# Surrogate-model predictions

Formula & Symmetry & Case & Theory & Remark & Result \\
\hline
film of Pb(111) on VN(110) & - & - & ML-r2SCAN+rVV10 & this method failed a lab check & work of separation W$_{sep}$ 1.53 J m-2 \\
Cs3Mn4Sn2Br15 & P-1 & - & ML-r2SCAN and r2SCAN+rVV10 & - & clamped-ion dielectric permittivity ε(∞) 3.82 \\
LuFe10Si2 & R3m & - & ML-r2SCAN & - & bulk modulus K 146 GPa \\
GdScBiH$_{3}$O$_{6}$ & R$\bar{3}$ & - & ML-r2SCAN & - & bulk modulus K 76 GPa \\
GeSe & R3m & - & ML-HSE06, on the structure from r2SCAN+rVV10 & - & HSE06 electronic dielectric constant 23.9 \\
NiRuTeO$_{6}$ & P$\bar{3}$1c & - & ML-HSE06 & - & estimated energy gap 1.61 eV \\
Pbcn Mo$_{2}$C(010) on a Fddd BaAu$_{2}$P$_{4}$(111) substrate, coincidence cell 3 & - & - & ML-r2SCAN+rVV10 with HSE06 band edges & this method failed a lab check & n-SBH 0.35 eV \\
a-(P$_{2}$O$_{5}$)$_{0.5}$(Nb$_{2}$O$_{5}$)$_{0.5}$ & - & - & ML-r2SCAN+rVV10 & a learned potential made the glass & Young's modulus 58 GPa \\
Rh(001) on SrF2(111) (fluorite structure) & - & - & ML-r2SCAN+rVV10 & this method failed a lab check & work of separation W$_{sep}$ 0.62 J m-2 \\
TlGeAsO$_{6}$ & P312 & thallium-on-arsenic antisite ($\mathrm{Tl_{As}}$) & ML-DD-RSH-CAM & further charges may be stable & donor level (+1/0) above E$_{v}$ 1.28 eV \\
SiH$_{12}$C$_{13}$S$_{2}$O$_{11}$ & P2/c & - & ML-r2SCAN & - & static dielectric constant ε$_{0}$ 4.26 \\
ScNi$_{4}$Sn$_{6}$ & I$\bar{4}$2m & - & ML-r2SCAN & - & ΔH$_{f}$ -0.20 eV per atom \\
MnNi4Pt7 & I4mm & (100) surface & ML-r2SCAN & - & E$_{surf}$ 2.07 J m-2 \\
Y$_{2}$W$_{3}$Sr$_{4}$ & P2$_{1}$/c & - & ML-r2SCAN & - & estimated energy gap 0.00 eV \\
Al$_{7}$CuW$_{8}$O$_{32}$ & Cc & calculated at 300 K & ML-r2SCAN+U & - & lattice thermal conductivity without isotope scattering 7.4 W m⁻¹ K⁻¹ \\
Pnma CoB(001) on a Pa$\bar{3}$ ZnSe$_{2}$(100) substrate & - & - & ML-r2SCAN+rVV10 with HSE06 band edges & this method failed a lab check & n-SBH 1.43 eV \\
AuGaS$_{2}$ & Ibam & - & ML-HSEsol & without LO-TO splitting & highest phonon wavenumber at q = 0 (without LO–TO splitting) 406 cm-1 \\
(3$\bar{2}$$\bar{1}$2) Cr$_{8}$Co surface & R$\bar{3}$ & - & ML-r2SCAN & - & work function φ 4.16 eV \\
Pb$_{2}$Hf$_{3}$O$_{8}$ & C2/m & hydrogen interstitial ($\mathrm{H_{i}}$) & ML-HSE06 & further charges may be stable & acceptor level (0/-1) above E$_{v}$ 2.88 eV \\
(010) LiBiO$_{2}$ surface & P2$_{1}$/c & - & ML-r2SCAN+rVV10 & - & valence band maximum below the vacuum level 5.16 eV \\
CsReO$_{4}$ & I4$_{1}$/a & - & ML-r2SCAN & - & clamped-ion dielectric permittivity ε(∞) 2.54 \\
a-Sn$_{23}$As$_{43}$Te$_{34}$ & - & - & ML-r2SCAN & a learned potential made the glass & static k value 32.3 \\
PbGe$_{3}$TeSe$_{3}$ & Pm$\bar{3}$m & neutral selenium vacancy ($\mathrm{V_{Se}}$), selenium chemical potential at its upper limit & ML-r2SCAN+rVV10 & - & E$_{form}$ 1.78 eV \\
B2W3O12 & C2/c & (110) surface & ML-r2SCAN & - & E$_{surf}$ 0.33 J m-2 \\
CaCu3Co4O12 & Im-3 & - & ML-HSE06 & - & estimated energy gap 0.00 eV \\
Cu$_{3}$NbS$_{4}$ & P$\bar{4}$3m & phosphorus on the sulfur site ($\mathrm{P_{S}}$), growth conditions giving the lowest defect formation energy & ML-r2SCAN with HSE06 band edges & further charges may be stable & formation energy ΔE$_{f}$ with the Fermi level at the center of the bandgap 1.27 eV \\
LiYCo2Al2 & Imm2 & - & ML-r2SCAN & - & modulus of rigidity 50 GPa \\
ReGa electrode on ZrO$_{2}$ & - & - & ML-r2SCAN & a learned potential made the glass; this method failed a lab check & effective work function (EWF) 4.03 eV \\
(100) ScMnSbO surface & P4/nmm & from the bulk band edges & ML-r2SCAN & - & valence band maximum below the vacuum level 3.80 eV \\
CsNaIn$_{2}$I$_{4}$ & P2/m & - & ML-r2SCAN+rVV10 & - & estimated energy gap 2.38 eV \\
film of TiN(001) on BaSO$_{4}$(100) & - & - & ML-r2SCAN+rVV10 with HSE06 band edges & - & n-SBH 1.92 eV \\
(211) Ni$_{16}$CuGa$_{15}$ surface & Fm$\bar{3}$m & - & an ML model of the study of adsorption in HSE06+D4 (starting from r2SCAN's structures) & - & HSE06-D4 adsorption energy of CO -1.81 eV \\